Machine-learning estimates

| compound | symmetry | theory | predicted bandgap energy [eV] |
|---|---|---|---|
| monoclinic zirconium(IV) nitride (Zr3N4) | C2/m | ML-HSE06 | 1.75 |
| tetragonal Lu3Bi5O12 | P-421c | ML-HSE06 | 3.32 |
| orthorhombic KLaRe2O6 | Pmn21 | ML-HSE06 | 2.35 |
| triclinic C16H8Cl2N2O2Te2 | P-1 | ML-HSE06 | 2.25 |
| cubic BeCd8Se2S7 | F-43m | ML-HSE06 | 2.06 |
| monoclinic GeV3OS4 | C2/m | ML-G0W0 with spin-orbit coupling | 0.56 |
| SbNb2Te2Se4 | P1 | ML-HSE06 | 0.00 |
| monoclinic Rb2Ba3Br6Cl2 | C2 | ML-HSE06 | 5.69 |
| tetragonal MgGa2SnAs4 | I-42m | ML-HSE06 | 1.13 |
| Bi8VSb7O32 | P-1 | ML-HSE06 | 3.35 |
| hexagonal cadmium selenide (CdSe) | P63mc | ML-HSE06 | 1.58 |
| C13H12ClNO2 | P-1 | ML-HSE06 | 3.62 |
| hexagonal Zn3SrO | P63/mmc | ML-HSE06 | 0.00 |
| tetragonal Ce2Y2Al17Ir36C9 | P-4m2 | ML-HSE06 | 0.00 |
| rhombohedral Mg4Zn3CdO8 | R-3m | an ML model of an optimally tuned hybrid with spin-orbit coupling | 4.57 |
| cubic K2MgTi3O8 | P4332 | ML-HSE06 | 4.81 |